Estimates for ideal, clean interfaces

At the ML-estimated r2SCAN+rVV10 level, P6/mmm YSi2(10-10) on P63/mmc Cd(0001) shows a W_sep of 1 J/m². According to ML-estimated r2SCAN+rVV10, Mn5Si3-type Ti5Si3(10-10) on an anosovite-type Ta3N5(001) substrate (remark: this method failed a lab check: work of separation) has a W_sep of 3.8 J/m². According to ML-estimated r2SCAN+rVV10, NaCl-type InTe(100) on a cubic ErSb(100) substrate has a W_sep of 1 J/m². At the ML-estimated r2SCAN+rVV10 level, Cmcm Fe3Al2Si4(010) on Pm-3m YbHg(110) shows a W_sep of 2.6 J/m². According to ML-estimated r2SCAN+rVV10, orthorhombic Ti3B4(001) on a trigonal TiS2(0001) substrate (remark: this method failed a lab check: work of separation) has a W_sep of 2.5 J/m². At the ML-estimated r2SCAN+rVV10 level, orthorhombic ScGe(010) on a tetragonal WSi2(110) substrate shows a W_sep of 2.9 J/m². At the ML-estimated r2SCAN+rVV10 level, B35 CoSn(10-10) on a hcp Er(0001) substrate shows a W_sep of 3.4 J/m². At the ML-estimated r2SCAN+rVV10 level, hexagonal Ti2GaC(0001) on a trigonal Ac2O3(01-11) substrate (remark: this method failed a lab check: work of separation) shows a W_sep of 1.7 J/m². At the ML-estimated r2SCAN+rVV10 level, face-centered cubic Au(111) on a rhombohedral Sr2NI(11-20) substrate (remark: this method failed a lab check: work of separation) shows a W_sep of 1.1 J/m². At the ML-estimated r2SCAN+rVV10 level, C49 ZrSi2(001) on a trigonal La2O3(01-11) substrate (remark: this method failed a lab check: work of separation) shows a W_sep of 1.4 J/m². At the ML-estimated r2SCAN+rVV10 level, P-31m Li2ZrF6(10-10) on P42/ncm AuI(001) shows a W_sep of 0.2 J/m². At the ML-estimated r2SCAN+rVV10 level, α-Ti3AlC2(0001) on a cubic AlP(111)A substrate (remark: this method failed a lab check: work of separation) shows a W_sep of 3.1 J/m².